- Rb3Cd2MnCl9 (space group P-3m1): ML-r2SCAN+U+rVV10 average electron effective mass 0.35 m₀
- Na2Zn(SeO4)2·2H2O (space group P-1): ML-r2SCAN meta-GGA average electron effective mass 0.51 m₀
- Na2CdGe2S6 (space group Cc): ML-r2SCAN meta-GGA average electron effective mass 0.55 m₀
- NaCo2IrCl8 (space group Immm): ML-r2SCAN+U+rVV10 average electron effective mass 12.8 m₀